crystal; space group; case; functional; remark; result
amorphous Si71La29 oxynitride with 20% N; -; -; ML-r2SCAN+rVV10; a learned potential made the glass; energy of formation from the elements -2.8 eV per atom
Zr-Ni-Al compound Zr₃Ni₆Al₂; No. 166; -; ML-r2SCAN meta-GGA; -; estimated energy band gap 0.0 eV
RbK₂VBr₆ (rubidium potassium vanadium bromide); No. 148; -; ML-r2SCAN+U+rVV10; -; hole effective mass 9 m_0
Ca₄AgBIr₂; No. 123; -; ML-r2SCAN meta-GGA; -; K0 60 GPa
Pnma SrRuO3(100) on F-43m GaSb(111)A, fit 2; -; -; ML-r2SCAN+rVV10 with HSE06 band edges; this method failed a lab check; Schottky barrier height for electrons 0.7 eV
Gd-Ir-Sn compound Gd₂IrSn₄; No. 62; -; ML-r2SCAN meta-GGA; -; K0 81 GPa
GdKPo₂; No. 111; -; ML-r2SCAN meta-GGA; -; CBM effective mass 1.2 m_0
SrZn₂Al₂As (strontium zinc aluminum arsenide); No. 65; -; ML-r2SCAN meta-GGA; -; intrinsic resistivity at 300 K 25 micro-ohm cm
YZn3 on GaN(0001); -; -; ML-r2SCAN meta-GGA; -; interfacial energy per unit area (γ_int) 0.8 J/m²
Ta-W-Pd compound TaW₂Pd; No. 123; -; ML-r2SCAN meta-GGA; -; shear modulus G 101 GPa
YO (yttrium oxide); No. 225; (100)-oriented surface; ML-r2SCAN meta-GGA; -; r²SCAN ΔE_ads(H) -0.8 eV
La-Ru-Rh compound La₂RuRh₅; No. 164; (011̄2)-oriented surface; ML-r2SCAN+rVV10; -; work function 3.7 eV
SrFeC (strontium iron carbide); No. 38; (100)-oriented surface; ML-r2SCAN meta-GGA; -; work function 2.6 eV
Na₄Pt₃TiO₈ (sodium platinum titanium oxide); No. 12; -; ML-r2SCAN meta-GGA; -; CBM effective mass 1.2 m_0
Fd-3m Bi2Ir2O7(111) on P3221 SiO2(10-10); -; -; ML-r2SCAN+rVV10; this method failed a lab check; work of interfacial separation 2.5 J/m²
tetragonal In(001)/cubic PbSe(110) stack; -; -; ML-r2SCAN+rVV10 with HSE06 band edges; this method failed a lab check; Schottky barrier height for electrons -0.3 eV
interface of ZnTe with MgS₀.₁₂₅Se₀.₄₃₇₅Te₀.₄₃₇₅ on a (001) GaAs substrate; -; -; ML-HSE06 + SOC; this method failed a lab check; barrier height for holes going from the first layer to the second layer 1.0 eV
K₂RaSb₂ (potassium radium antimonide); No. 139; -; ML-r2SCAN+rVV10; -; ΔEf -0.8 eV per atom
HfGa2 on β-Ga2O3(010); -; -; ML-r2SCAN with HSE06 band edges; this method failed a lab check; Schottky barrier height for electrons 0.0 eV
amorphous Zr53Co47 oxide; -; -; ML-r2SCAN+rVV10; a learned potential made the glass; energy of formation from the elements -2.9 eV per atom
amorphous Ti₀.₄₈Te₀.₂₇Al₀.₂₅O₁.₈₇₅; -; -; ML-r2SCAN meta-GGA; a learned potential made the glass; zero-frequency dielectric constant 19
Sc-Cr-Rh compound Sc₂CrRh₃; No. 65; -; ML-r2SCAN meta-GGA; -; free-carrier plasma frequency 2.9 eV
Sr2(OH)2ScBr; P3m1; -; ML-r2SCAN meta-GGA; -; hole effective mass 2.5 m_0
CaFe₂₈Ni₅Ge₂Ir₂; No. 189; -; ML-r2SCAN meta-GGA; -; shear modulus G 62 GPa